Surrogate-model predictions

compound & symmetry & case & functional & remark & result \\
\hline
hafnon (HfSiO4) & - & Si at a site normally held by O paired with Fe at a site normally held by Si at nearest-neighbour distance & estimated HSE06 & shallow levels aren't counted & energy of the +2/+1 transition above the valence band top 3.12 eV \\
CdTe & - & mobile interstitial Co in the 0 charge state, zinc-blende & estimated r2SCAN & - & hopping barrier for long-range diffusion 0.36 eV \\
B3 AlAs & - & V_Al-N_i complex & ML-estimated HSE06 & - & binding energy (positive if they attract) (v_Al(-1) + N_i(0) → v_Al–N_i(-1)) 1.56 eV \\
α-quartz SiO2 & - & Li_i defect adjacent to Be on the Si sublattice & ML-predicted HSE06 & shallow levels aren't counted & 0/-1 thermodynamic level (from VBM) 1.76 eV \\
rock-salt MgO & - & F occupying one O site and Cl at a site normally held by O side by side & estimated HSE06 & - & pair binding energy for a Fermi level at mid-gap -0.3 eV \\
HfZrO4 & Pc & Sc_Hf-V_Zr pair, an ordered alloy & ML-estimated HSE06 & - & binding energy (positive if they attract) (Sc_Hf(-1) + v_Zr(-4) → Sc_Hf–v_Zr(-5)) -0.48 eV \\
3C-SiC & - & substitutional Mg on the Si site in the first coordination shell of one Na atom in an interstitial position & estimated HSE06 & - & defect-pair binding energy for Mg_Si(-1) + Na_i(+1) → Mg_Si–Na_i(0) 0.95 eV \\
rutile SnO2 & P42/mnm & nearest-neighbour pair of substitutional Be on the Sn site and Ga occupying one Sn site & estimated HSE06 & shallow levels aren't counted & transition level below conduction band (0/-1) 1.71 eV \\
2H-AlN & - & chlorine at a nitrogen site paired with a zinc atom occupying an aluminum site & surrogate HSE06 & shallow levels aren't counted & energy of the +1/-1 transition above the valence band top 5.24 eV \\
monoclinic HfO2 & - & F_i-N_i pair & ML-HSE06 & - & binding energy (positive if they attract) (Fermi level at the host's own trapped hole's level) 0.46 eV \\
wurtzite GaN & - & -5 state of Li on the Ga site paired with a Ga vacancy & ML-predicted HSE06 & - & migration barrier 1.92 eV \\
cubic Sc2O3 & Ia-3 & Al on Sc's site next to interstitial Ni & surrogate HSE06 & shallow levels aren't counted & -1/-2 charge-state transition energy above the VBM 5.54 eV \\
wurtzite ZnO & - & nearest-neighbor pair of F substituting for O and B in place of one Zn atom & ML-estimated HSE06 & - & pair binding energy (B_Zn(+1) + F_O(+1) → B_Zn–F_O(+2)) -0.25 eV \\
silicon & - & B_Si-Ga_Si complex & estimated HSE06 & - & binding energy (positive if they attract) (between neutral defects) 0.2 eV \\
zinc-blende BAs & - & gallium atom occupying a boron site next to interstitial hydrogen & ML-estimated HSE06 & shallow levels aren't counted & thermodynamic 0/-1 level above the valence band 0.92 eV \\
monoclinic ZrO2 & - & C_O-Cr_i complex & ML-estimated HSE06 & - & pair binding energy (C_O(-2) + Cr_i(+1) → C_O–Cr_i(-1)) 1.37 eV \\